Surrogate-model predictions

ZnSe (F-43m), Ga migration by the interstitial mechanism, zinc-blende, charge +1 by ML-estimated hybrid DFT (HSE06) → migration barrier 0.94 eV